Values estimated by a neural network for real and hypothetical materials (not calculations).

ML-r2SCAN run on tetragonal LaAu2Al4Si in P4/nmm, no. 129 finished: plasma energy = 4.16 eV
ML-r2SCAN+U run on monoclinic Cs3Fe2IrO6 in C2/m, no. 12 finished: B0 = 84 GPa
ML-r2SCAN run on Ba3Nb10Zn5Pd in P63/mmc finished: plasma energy = 2.44 eV
ML-r2SCAN+rVV10 run on TcHBr3 in Pna21 finished: hole eff. mass = 9.6 m_e